# A fitted model's guesses for real and hypothetical materials

When Ga$_{2}$Sn$_{2}$O$_{7}$ (P-1) is calculated with ML-r²SCAN, quasi-harmonic to first order, the direction-averaged linear expansion coefficient α$_{L}$(300 K) computed with the r2SCAN functional is 4.4 ×10⁻⁶ K⁻¹.